compound  space group  theory  index of refraction at 589 nm
BiSn3N3H6S6  P-1  ML-r2SCAN+rVV10 shifted to the HSE06 gap  2.62
Ba2Ca3F10  C2/m  ML-r2SCAN shifted to the HSE06 gap  1.51
LiGaGe2N4  I-42m  ML-r2SCAN shifted to the HSE06 gap with spin–orbit coupling  2.29
Ba3P4O13 (barium tetraphosphate)  P1  ML-r2SCAN shifted to the HSE06 gap  1.64
ordered GaSe0.5S2.5  P1  ML-r2SCAN shifted to the HSE06 gap with spin–orbit coupling  2.62
AuSe2S6  C2  ML-r2SCAN+rVV10 shifted to the HSE06 gap  3.07
Ba16Ag8Sc7GaO32  I4/mmm  ML-r2SCAN shifted to the HSE06 gap  2.12
GeIrTe  P2_1  ML-r2SCAN shifted to the HSE06 gap  4.91
Na2UZrN4  P2/m  ML-r2SCAN shifted to the HSE06 gap  2.77
Zn3Co4Ag3As4O20  Fmm2  ML-r2SCAN+U shifted to the HSE06 gap  2.01
CdIn2CrF6  I4/mmm  ML-r2SCAN+U shifted to the HSE06 gap  1.94
KNa2BTe3  Pmmn  ML-r2SCAN shifted to the HSE06 gap  2.42
Li2CsBiBr6  C2  ML-r2SCAN shifted to the HSE06 gap with spin–orbit coupling  2.06
Ni3HfO5  P-1  ML-r2SCAN+U+rVV10 shifted to the HSE06 gap  2.17
Ba2Ca2As2O  C2/m  ML-r2SCAN shifted to the HSE06 gap  3.06
Mn2Ru(CN)6 (manganese(II) hexacyanoruthenate(II))  P-31m  ML-r2SCAN shifted to the HSE06 gap  2.03
CsTaS3  P2_1/m  ML-r2SCAN+rVV10 shifted to the HSE06 gap  2.96
FrRb2LiLaMgAs3  P2_1  ML-r2SCAN shifted to the HSE06 gap  3.25
TbAlIn6O12  Cmcm  an ML model of an independent-particle absorption spectrum (r2SCAN+rVV10, shifted to HSE06's gap)  2.02
K2MnBr2I2  Cmmm  ML-r2SCAN+rVV10 shifted to the HSE06 gap  1.86
AuPtF6  C2/c  ML-r2SCAN shifted to the HSE06 gap  2.33
C22H28Mo2NiO10  P-1  ML-r2SCAN+rVV10 shifted to the HSE06 gap  1.92
C2H10Co2Cl4N2O6Rh2  C2/c  ML-r2SCAN+rVV10 shifted to the HSE06 gap  1.86
TlInO2  Cc  ML-r2SCAN+rVV10 shifted to the HSE06 gap  2.59
Cs3VF6  Immm  ML-r2SCAN+U shifted to the HSE06 gap  1.51
C6H5OGa  P21  ML-r2SCAN+rVV10 shifted to the HSE06 gap  1.85
LiRhS2  P-3m1  ML-r2SCAN shifted to the HSE06 gap  3.94
CsLuMo2O8  C2/c  ML-r2SCAN shifted to the HSE06 gap  2.08
BaLaCl5  C2/c  ML-r2SCAN+rVV10 shifted to the HSE06 gap  1.87
BaNpFe4O7  P2_1  ML-r2SCAN+U shifted to the HSE06 gap  2.31
W3Te2S12  Ama2  ML-r2SCAN shifted to the HSE06 gap  3.33
K2Li2UTl2Fe4Br22  P2_1  ML-r2SCAN+U+rVV10 shifted to the HSE06 gap  2.05